Estimates, from a fitted model

Columns: ML-estimated highest Γ-point phonon frequency [wavenumbers]; ML-estimated atomic volume [Å³]; ML-estimated Debye temperature [K]; ML-estimated enthalpy of formation [eV/atom]
Ba3Si2H6O10 | 2600 12.1 350 -2.41
Ga1 O3 Tm1 | 700 11.7 490 -3.15
Si$_{0.46}$Ge$_{0.54}$ | 450 21 460 -0.04
Cr3 Na2 O12 Zr1 | 960 14.0 360 -2.14
Sr2PtN2 | 750 19.0 290 -0.75
Na3CrO8 | 950 12.5 360 -1.28
GdMg4B3O10 | 1300 10.2 620 -3.12
V3Ge7 | 290 15.1 470 -0.16
C1 Cs1 Sb1 Se1 (Pnma) | 1300 34 120 -0.22
K$_{2.7}$Cs$_{0.3}$P | 180 35 200 -0.40
Ga1 Na1 Se2 | 260 24 210 -1.02
Al2GeSe | 390 24 340 -0.47
ZnS$_{0.68}$Te$_{0.32}$ | 310 22 290 -0.89
SiP$_{1.2}$As$_{0.8}$ | 490 17.2 420 -0.22
Y4B3C4 | 1400 13.7 500 -0.63
Cl8 Cs2 I7 Sb1 Zn1 | 330 37 110 -0.92
Co$_{0.94}$Zn$_{0.06}$SnO$_{3}$ | 690 11.2 480 -1.70
Ca$_{0.3}$MnDy$_{0.7}$O$_{3}$ | 660 11.2 510 -2.92
Zn$_{0.75}$Ba$_{0.25}$Ni$_{2}$P$_{2}$ | 380 14.4 400 -0.60
Sb3Ni | 230 23 240 -0.17
Zr$_{0.3}$Sc$_{0.7}$ | 210 24 320 -0.11
As1 Ba6 Mg4 Na1 P6 | 330 28 260 -1.11
GaAs$_{0.17}$P$_{0.83}$ | 380 21 420 -0.50
Ca4 Cr1 N3 O1 | 810 15.2 490 -1.59